Compound; Symmetry; Method; Result
LaZnFePtO6; Pc; ML-r2SCAN+U; mh 4.2 m_0
SrZn2MoN4; P2_13; ML-r²SCAN; mh 2.31 m_0
C30H24Cl2N8O2; P-1; ML-r2SCAN+rVV10; mh 8.6 m_0
PdGeTe3; C2/m; ML-r2SCAN+rVV10; mh 0.67 m_0
TlMg2OsO6; Cc; ML-r2SCAN+U; mh 4.7 m_0
KCo(CrO4)2; P-1; ML-r2SCAN+U; mh 5.2 m_0
Al3O4; P2_1/c; ML-r²SCAN; mh 2.08 m_0
LiNpBr6; P-31m; ML-r2SCAN+rVV10; mh 5.3 m_0
Rb8Co3AuF20; P31c; ML-r2SCAN, averaged at 300 K, over all directions; mean hole effective mass mh* 48 m_0
SrK2ZnF6; P2_1/c; ML-r²SCAN; mh 5.3 m_0
InTl2SbS4; I-4; ML-r2SCAN+rVV10; mh 0.85 m_0
Cs3TlTh2Te6; C2/m; ML-r2SCAN+rVV10; mh 0.82 m_0